The (103) face of Lu$_2$WO$_6$ [I$\bar{4}$2m] (from the bulk band edges) was studied in ML-HSE06, where its ionization energy equals 8.24 eV.
The (100) face of Ba$_2$BiTa$_3$O$_{11}$ [Immm] (from the bulk band edges) was studied in ML-HSE06, where its ionization energy equals 6.14 eV.
The (001) face of Co$_2$V$_2$O$_5$(ZrO$_3$)$_2$ [P2$_1$/m] (from the bulk band edges) was studied in ML-r2SCAN+U, where its ionization energy equals 7.18 eV.
The (01$\bar{1}$2) face of K$_3$Sc$_2$Cl$_9$ [R$\bar{3}$c] (from the bulk band edges) was studied in ML-r2SCAN+rVV10, where its ionization energy equals 7.55 eV.
The (001) face of C$_8$H$_{10}$Br$_2$N$_6$Zn [P$\bar{1}$] (from the bulk band edges) was studied in ML-HSE06, where its ionization energy equals 6.82 eV.
Within ML-r2SCAN, the (010) surface of CdSiN2 [Pna21] (from the bulk band edges) is found to have an ionization energy of 5.77 eV.
The (0001) face of Cs$_3$LiMo$_2$O$_8$ [P$\bar{3}$m1] (from the bulk band edges) was studied in ML-HSE06, where its ionization energy equals 6.75 eV.
The (100) surface of Ga2Mo3O12 [Pbcn] (from the bulk band edges) was studied in ML-r2SCAN, where its ionization energy equals 8.93 eV.
Within ML-r2SCAN, the (101) surface of NaBeN [P4/nmm] (from the bulk band edges) is found to have an ionization energy of 2.48 eV.
Within ML-r2SCAN, the (11$\bar{2}$0) face of AgLaO$_2$ [P6$_3$/mmc] (from the bulk band edges) is found to have an ionization energy of 4.55 eV.
Within ML-HSE06, the (112) surface of Zn4CdS5 [I-4m2] (from the bulk band edges) is found to have an ionization energy of 6.68 eV.
Within ML-HSE06, the (10$\bar{1}$1) face of Sr$_2$Sn$_3$O$_8$ [P6$_3$mc] (from the bulk band edges) is found to have an ionization energy of 6.70 eV.
The (02-21) surface of LaMg3P3 [R-3] (from the bulk band edges) was studied in ML-HSE06, where its ionization energy equals 4.55 eV.
The (201) face of Ba$_5$Sb$_4$ [Cmce] (from the bulk band edges) was studied in ML-r2SCAN+rVV10, where its ionization energy equals 3.25 eV.
Within ML-HSE06, the (001) face of Ca$_2$MgAl$_2$As$_4$ [C2/m] (from the bulk band edges) is found to have an ionization energy of 3.44 eV.
The (110) surface of BiCa2O2(PO4) [Cmcm] (from the bulk band edges) was studied in ML-r2SCAN, where its ionization energy equals 5.48 eV.